1. (SiO<sub>2</sub>)<sub>0.742</sub>(Sc<sub>2</sub>O<sub>3</sub>)<sub>0.176</sub>(Al<sub>2</sub>O<sub>3</sub>)<sub>0.082</sub> glass: ML-DFT-r2SCAN (remark: a learned potential made the glass) formation energy -3.13 eV/atom